Machine-learning estimates, not calculations

* zinc selenide (F-43m, cubic), vacancy-mediated Ag diffusion on the Zn sublattice, zinc-blende, 3- charge state: ML-predicted r2SCAN meta-GGA migration barrier 1.29 eV
* titanium nitride (Fm-3m, cubic), He_{i} migration, rock-salt: ML-predicted r2SCAN meta-GGA migration barrier 0.82 eV
* silicon carbide (P63mc, hexagonal), vacancy-mediated Nb diffusion on the C sublattice, 4H, 1- charge state: estimated r2SCAN meta-GGA migration barrier 4.79 eV
* YAG (Ia-3d, cubic), vacancy-mediated C diffusion on the O sublattice, garnet, 2- charge state: ML-estimated r2SCAN meta-GGA migration barrier 3.46 eV
* gallium phosphide (F-43m, cubic), Ge_{i} migration, zinc-blende, 2+ charge state: surrogate r2SCAN meta-GGA migration barrier 1.27 eV
* lithium tantalate (R3c, rhombohedral), Se_{i} migration, rhombohedral, 2+ charge state: surrogate r2SCAN meta-GGA migration barrier 1.35 eV
* hafnium oxide (P21/c, monoclinic), vacancy-mediated P diffusion on the O sublattice, monoclinic, 1+ charge state: estimated r2SCAN meta-GGA migration barrier 2.64 eV
* carbon (Fd-3m, cubic), vacancy-mediated Be diffusion on the C sublattice, diamond-cubic, 1- charge state: ML-predicted r2SCAN meta-GGA migration barrier 4.64 eV
* alumina (R-3c, rhombohedral), vacancy-mediated Br diffusion on the O sublattice, corundum, 3+ charge state: surrogate HSE06 hybrid DFT migration barrier 2.53 eV
* ZrSiO4 (I41/amd), As migration by the interstitial mechanism, zircon-type, charge -1: surrogate r2SCAN meta-GGA migration barrier 0.62 eV
* zirconia (P42/nmc, tetragonal), vacancy-mediated N diffusion on the O sublattice, tetragonal, 1- charge state: ML-r2SCAN meta-GGA migration barrier 2.38 eV
* ZnTe (F-43m), F migration by the vacancy mechanism, zinc-blende, on Te's site, paired with a vacancy of Te, charge +1: ML-estimated r2SCAN meta-GGA migration barrier 1.96 eV
* gallium nitride (P63mc, hexagonal), As_{i} migration, wurtzite, 1+ charge state: surrogate r2SCAN meta-GGA migration barrier 0.96 eV
* yttrium oxyfluoride (R-3m, rhombohedral), vacancy-mediated B diffusion on the Y sublattice, rhombohedral, 3- charge state: estimated HSE06 hybrid DFT migration barrier 2.5 eV
* gallium oxide (C2/m, monoclinic), As_{i} migration, β-phase, 1- charge state: ML-HSE06 hybrid DFT migration barrier 0.51 eV
* titanium dioxide (P42/mnm, tetragonal), vacancy-mediated Re diffusion on the Ti sublattice, rutile, 1- charge state: ML-r2SCAN meta-GGA migration barrier 2.69 eV
* SiGe (F-43m, cubic), La_{i} migration, ordered zinc-blende, 3+ charge state: ML-HSE06 hybrid DFT migration barrier 1.56 eV
* BAs (F-43m), Mn migration by the interstitial mechanism, zinc-blende, charge +1: surrogate r2SCAN meta-GGA migration barrier 1.94 eV
* MgO (Fm-3m), Fe migration by the interstitial mechanism, rock-salt, charge +3: estimated r2SCAN meta-GGA migration barrier 0.99 eV
* NiSi (Pnma), Co migration by the vacancy mechanism, orthorhombic, on Si's site, paired with a vacancy of Si: estimated r2SCAN meta-GGA migration barrier 1.79 eV
* tantalum nitride (P-6m2, hexagonal), vacancy-mediated In diffusion on the N sublattice, WC-type: ML-predicted r2SCAN meta-GGA migration barrier 5.22 eV